Neural-network predictions for possibly hypothetical materials (not calculations).

- AlInBaF6 [#156]: ML-DFT-r2SCAN effective mass of holes 3.1 mₑ
- RbLiN2H4 [#62]: ML-r²SCAN+rVV10 average electron effective mass 0.5 mₑ
- Cd2HgSe2S [#36]: ML-r²SCAN+rVV10 isotopically pure average lattice thermal conductivity at 300 K (r2SCAN, BTE) 0.8 W/mK
- IrYK2Br6 [#15]: ML-r²SCAN+rVV10 average electron effective mass 1.9 mₑ
- PoSeS [#198], neutral Va_Po, at the Po-rich extreme: ML-DFT-r2SCAN ΔEf 1.9 eV
- gadolinium monophosphide (GdP) [#225]: ML-r²SCAN, quasi-harmonic to first order r2SCAN-calculated average linear thermal expansivity at T = 300 K 9 ×10⁻⁶ K⁻¹
- Ba2ZnSe3 [Pnma]: ML-DFT-r2SCAN high-frequency dielectric constant ε∞ (r2SCAN) 5.6
- platinum (Pt) [#225], isolated Mn solute atom: ML-DFT-r2SCAN heat of solution ΔH_sol from the pure element -2.2 eV